According to ML-r2SCAN meta-GGA, Er2TeS2 (Immm) has a me* of 0.48 m₀.
According to ML-r2SCAN+rVV10, LiCl3 (R-3m) has a me* of 0.78 m₀.
According to ML-r2SCAN+rVV10, Ca7Mg2SBr14O (P21) has a me* of 0.43 m₀.
At the ML-r2SCAN meta-GGA level, La5B4N9 (Pbcm) shows a me* of 1.19 m₀.
According to ML-r2SCAN+rVV10, SrSn3H6C2O11 (P1) has a me* of 2.30 m₀.
At the ML-r2SCAN+rVV10 level, C4H6CoN14 (P-1) shows a me* of 16.7 m₀.
At the ML-r2SCAN meta-GGA level, Zn2Ti3O8 (Cmc21) shows a me* of 2.30 m₀.
At the ML-r2SCAN+rVV10 level, RbGeI2Br (Cm) shows a me* of 0.197 m₀.
At the ML-r2SCAN+rVV10 level, MgZnBeS3 (Cm) shows a me* of 0.38 m₀.
At the ML-r2SCAN+rVV10 level, Se6H7NO6S2 (P-1) shows a me* of 2.07 m₀.
At the ML-r2SCAN+rVV10 level, CaAgBr4 (P21/c) shows a me* of 7.7 m₀.
According to ML-r2SCAN meta-GGA, Cr2Si4O11 (C2/m) has a me* of 7.4 m₀.
According to ML-r2SCAN meta-GGA, Ca3ZrPbO6 (C2/c) has a me* of 1.03 m₀.
According to ML-r2SCAN meta-GGA, NaKHfO3 (Cmcm) has a me* of 0.49 m₀.
According to ML-r2SCAN meta-GGA, Cd3SrTi4O12 (I4mm) has a me* of 0.84 m₀.
At the ML-r2SCAN+U level, BiNi2BP2O10 (P21/m) shows a me* of 21.0 m₀.
At the ML-r2SCAN meta-GGA level, AgSiTe2 (P21/c) shows a me* of 0.48 m₀.
At the ML-r2SCAN meta-GGA level, C22H24N2O6S (P1) shows a me* of 10.4 m₀.
At the ML-r2SCAN+U+rVV10 level, Sn2WCl8 (C2/m) shows a me* of 4.5 m₀.
At the ML-r2SCAN+rVV10 level, PbMgIn4Al4F30 (P-1) shows a me* of 1.00 m₀.
At the ML-r2SCAN+rVV10 level, Hg3Se2Cl2 (I213) shows a me* of 0.35 m₀.
At the ML-r2SCAN meta-GGA level, Cd2CoMo3O11F2 (C2/m) shows a me* of 4.4 m₀.
According to ML-r2SCAN+rVV10, C20H24I2N8O6S2 (P-1) has a me* of 8.2 m₀.
At the ML-HSE06 with spin-orbit coupling where it matters, over all directions level, ordered Mg0.7Zn0.3O (Pmmn) (carriers: electrons) shows a me* of 0.36 m₀.
According to ML-r2SCAN+rVV10, ZnInAlSnN4 (P21) has a me* of 0.165 m₀.
According to ML-r2SCAN+rVV10, C14H14O4 (P-1) has a me* of 4.8 m₀.
According to ML-r2SCAN+U, BaSm2CoO5 (Immm) has a me* of 0.80 m₀.
At the ML-r2SCAN meta-GGA level, Ba6Sr2CrF24 (C2/m) shows a me* of 16.1 m₀.
At the ML-r2SCAN meta-GGA level, K2MgGeS4 (I-4) shows a me* of 0.93 m₀.
According to ML-r2SCAN meta-GGA, Ba2AcSbO6 (R-3) has a me* of 0.42 m₀.
At the ML-r2SCAN meta-GGA level, Na2Hf2Tl6Te4P2O21 (P21/c) shows a me* of 0.90 m₀.
According to ML-r2SCAN+U+rVV10, Ce2Ti2Al2Fe2O13 (P-1) has a me* of 15.7 m₀.